# A fitted model's guesses for materials that may not exist

| compound | symmetry | method | ΔHf [eV/atom] |
|---|---|---|---|
| InBi2Te7 | P-3m1 | ML-r2SCAN+rVV10 | -0.15 |